Q: What does ML-G0W0 with spin-orbit coupling give for rhombohedral ThZrTi6O16 in R3?
A: The estimated band-gap energy is 4.61 eV.

Q: What does ML-HSE give for tetragonal La2Rh4Sb3As in P-4m2?
A: The estimated band-gap energy is 0.00 eV.